# ML estimates for possibly hypothetical materials (not simulated directly)

When a CuAu(101) coating on LaAlO3(11−20) (rhombohedral perovskite structure) is calculated with ML-r²SCAN+rVV10 (remark: this method failed a lab check), the interfacial cleavage energy is 1.01 J m⁻². We ran ML-r²SCAN+rVV10 on a Pb(111) coating on LiNbO3(11−20) (lithium niobate structure) (remark: this method failed a lab check) and found that its interfacial cleavage energy is 0.36 J m⁻².